Learned estimates of DFT results for real and hypothetical materials (not simulated directly):

When trigonal BiCl$_6$CoTl (P312, #149) is calculated with ML-r²SCAN+U, the CBM effective mass is 21.9 mₑ. We ran ML-r²SCAN+rVV10 on monoclinic Ba$_2$NpO$_6$Tl$_3$ (C2/m, #12) and found that its CBM effective mass is 11.2 mₑ. We ran ML-r²SCAN+U on tetragonal AlAs$_2$InO$_8$ (I$\bar{4}$m2, #119) and found that its CBM effective mass is 0.33 mₑ. We ran ML-r²SCAN+rVV10 on triclinic BiBr$_5$ClPo (P$\bar{1}$, #2) and found that its CBM effective mass is 1.64 mₑ. When monoclinic Mg$_2$O$_6$TiW (P2$_1$/c, #14) is calculated with ML-r²SCAN+U, the CBM effective mass is 1.80 mₑ. We ran ML-r²SCAN+rVV10 on monoclinic tungsten difluoride dioxide (C2, #5) and found that its CBM effective mass is 1.13 mₑ. We ran ML-r²SCAN+rVV10 on tetragonal CaFLaSe$_2$ (P4/nmm, #129) and found that its CBM effective mass is 0.39 mₑ. We ran ML-r2SCAN on hexagonal Cs$_3$O$_9$RbRe$_2$ (P6$_3$/mmc, #194) and found that its CBM effective mass is 5.9 mₑ. When TlAg3HfTe4 (P-43m) is calculated with ML-r²SCAN+rVV10, the CBM effective mass is 0.79 mₑ. We ran ML-r2SCAN on La2OTe2 (P21/c) and found that its CBM effective mass is 1.81 mₑ. When monoclinic Br$_2$Cs$_2$I$_4$Ta (C2/m, #12) is calculated with ML-r²SCAN+rVV10, the CBM effective mass is 2.73 mₑ. We ran ML-r²SCAN+rVV10 on rhombohedral BiNaTe$_2$ (R$\bar{3}$m, #166) and found that its CBM effective mass is 0.190 mₑ. We ran ML-r2SCAN on rhombohedral potassium hexafluorophosphate (R$\bar{3}$, #148) and found that its CBM effective mass is 0.64 mₑ. When monoclinic C$_{18}$H$_6$Sc$_2$N$_{14}$ (P2$_1$/c, #14) is calculated with ML-r²SCAN+rVV10, the CBM effective mass is 6.3 mₑ. When K2AgAsCl6 (Fm-3m) is calculated with ML-r²SCAN+rVV10, the CBM effective mass is 0.35 mₑ. We ran ML-r2SCAN on monoclinic O$_{14}$P$_5$Pr (P2$_1$/c, #14) and found that its CBM effective mass is 0.58 mₑ. We ran ML-r2SCAN on cubic Al$_6$Mg$_4$O$_{12}$S (I$\bar{4}$3m, #217) and found that its CBM effective mass is 0.42 mₑ. When tetragonal LiMgPSe$_4$ (I$\bar{4}$, #82) is calculated with ML-r²SCAN+rVV10, the CBM effective mass is 1.00 mₑ. We ran ML-r2SCAN on Ni6Nb2O11 (P1) and found that its CBM effective mass is 7.2 mₑ. When monoclinic F$_6$IS$_6$Sb (P2/c, #13) is calculated with ML-r²SCAN+rVV10, the CBM effective mass is 2.9 mₑ. When orthorhombic MgO$_5$Ta$_2$ (Cmc2$_1$, #36) is calculated with ML-r2SCAN, the CBM effective mass is 1.54 mₑ. We ran ML-r²SCAN+rVV10 on monoclinic C$_3$H$_5$NO (P2$_1$/c, #14) and found that its CBM effective mass is 3.9 mₑ. When triclinic As$_3$Ba$_2$Cs$_2$O$_{21}$Pu$_4$ (P$\bar{1}$, #2) is calculated with ML-r2SCAN, the CBM effective mass is 15.0 mₑ. When RbLiCd7Te5Se3 (P-1) is calculated with ML-r²SCAN+rVV10, the CBM effective mass is 0.161 mₑ. When monoclinic Cl$_{14}$LiMnTi$_4$ (P2$_1$/c, #14) is calculated with ML-r²SCAN+U+rVV10, the CBM effective mass is 21.7 mₑ. We ran ML-r2SCAN on Nd(IO4)3 (P63/m) and found that its CBM effective mass is 0.69 mₑ. We ran ML-r2SCAN on the cesium sodium scandium bromide Cs2NaScBr6 (Fm-3m, no. 225) and found that its CBM effective mass is 4.2 mₑ. We ran ML-r²SCAN+rVV10 on Ac4LaB3N8 (P-3m1) and found that its CBM effective mass is 0.56 mₑ. We ran ML-r2SCAN on trigonal BeF$_6$Ge (P312, #149) and found that its CBM effective mass is 0.74 mₑ. We ran ML-r²SCAN+U on monoclinic Bi$_6$Cs$_4$Ni$_3$O$_{16}$ (C2, #5) and found that its CBM effective mass is 1.72 mₑ. When KMg2Sr2As3 (R-3m) is calculated with ML-r²SCAN+rVV10, the CBM effective mass is 0.33 mₑ. We ran ML-r²SCAN+rVV10 on triclinic S$_6$Sn$_4$Sr (P1, #1) and found that its CBM effective mass is 0.56 mₑ.